At the ML-DFT-r2SCAN level, Ba<sub>3</sub>P<sub>2</sub>F<sub>4</sub> (#21) shows an estimated energy gap of 0.59 eV.
At the ML-r2SCAN with hybrid band edges level, amorphous Ga0.6Al0.4O1.5 on 4H-SiC (remark: a learned potential made the glass; this method failed a lab check) shows an electron injection barrier of -0.46 eV.
According to ML-DFT-HSE06, an arsenic-on-tellurium substitution in Ba<sub>2</sub>OTe (#129) (remark: further charges may be stable) has a donor level (0/+) above E<sub>v</sub> of 0.57 eV.
According to ML-GW (G₀W₀@HSE06), Cd<sub>3</sub>Se<sub>2</sub>O (#9) has an estimated energy gap of 1.45 eV.
At the ML model of a dielectric-dependent hybrid+SOC level, K0.5Ag0.5TaO3/Ba0.5Pb0.5SnO3 on KTaO3(001) (remark: this method failed a lab check) shows a ΔE<sub>c</sub> (Ba<sub>0.5</sub>Pb<sub>0.5</sub>SnO<sub>3</sub> relative to K<sub>0.5</sub>Ag<sub>0.5</sub>TaO<sub>3</sub>) of -0.36 eV.
At the ML-r2SCAN+rVV10 level, CuPd(110) on Nb2O5(111) (B-type pentoxide structure) (remark: this method failed a lab check) shows a work of separation of 1.04 J m⁻².
According to ML-r2SCAN+rVV10, Hg<sub>2</sub>Sr<sub>3</sub>S<sub>11</sub> (#14) (remark: without LO-TO splitting) has a highest Γ-point phonon frequency of 490 cm⁻¹.
At the ML-DFT-r2SCAN level, the (10-12) surface of GdNi3FeB (P6/mmm) shows a surface energy per unit area of 2.02 J m⁻².
According to ML-DFT-r2SCAN, an amorphous SiO<sub>2</sub>/HfO<sub>2</sub> stack with an oxide layer whose cations are 75% indium and 25% lutetium (remark: a learned potential made the glass; this method failed a lab check; the HfO2 is largely crystalline) has a ΔV<sub>th</sub> of -0.159 V.
At the ML-DFT-HSE06 level, SrPuF6 (Fm-3m) shows an estimated energy gap of 4.10 eV.
According to ML-r2SCAN with HSE06's shift, amorphous Si35Sn19Te46 (remark: a learned potential made the glass; this method failed a lab check) has an estimated optical band gap E<sub>g</sub> from the Tauc plot of 0.75 eV.
According to ML-DD-RSH-CAM, a potassium-on-barium substitution in Al<sub>4</sub>Ba<sub>3</sub>O<sub>9</sub> (#2) (remark: further charges may be stable) has a donor level (0/+) above E<sub>v</sub> of 1.07 eV.